crystal	functional	remark	predicted Tauc gap [eV]
42SiO₂-18.5B₂O₃-34.6GeO₂-4.9P₂O₅ glass (mol%)	ML-r²SCAN with HSE06's shift	a learned potential made the glass; this method failed a lab check	6.00
94.2TiO₂-5.8P₂O₅ glass (mol%)	ML-r²SCAN with HSE06's shift	a learned potential made the glass; this method failed a lab check	4.04
Sb₁₈Te₄₉Se₃₃ glass	ML-r²SCAN with HSE06's shift	a learned potential made the glass; this method failed a lab check	0.68
Si₂₆Te₅₁Se₂₃ glass	ML-r²SCAN with HSE06's shift	a learned potential made the glass; this method failed a lab check	1.17
38.9In₂O₃-43.1GeO₂-18.1SiO₂ glass (mol%)	ML-r²SCAN with HSE06's shift	a learned potential made the glass; this method failed a lab check	2.93
Ge₁₉W₇Te₅₀S₂₄ glass	ML-r²SCAN with HSE06's shift	a learned potential made the glass; this method failed a lab check	0.81
amorphous Bi48Ta32Ti20 oxide	ML-r²SCAN with HSE06's shift	a learned potential made the glass; this method failed a lab check	3.85
30.5Y₂O₃-25.8Nb₂O₅-43.8SiO₂ glass (mol%)	ML-r²SCAN with HSE06's shift	a learned potential made the glass; this method failed a lab check	4.61
Ge₂₆Sb₃₀Se₂₄S₂₀ glass	ML-r²SCAN with HSE06's shift	a learned potential made the glass; this method failed a lab check	0.71
25B₂O₃-43.7SiO₂-31.2SrO glass (mol%)	ML-r²SCAN with HSE06's shift	a learned potential made the glass; this method failed a lab check	6.73
Ge₆Te₄₈Se₄₆ glass	ML-r²SCAN with HSE06's shift	a learned potential made the glass; this method failed a lab check	0.78
Al₀.₇La₀.₃O₀.₂₄₉N₀.₈₃₄ glass	ML-r²SCAN with HSE06's shift	a learned potential made the glass; this method failed a lab check	3.49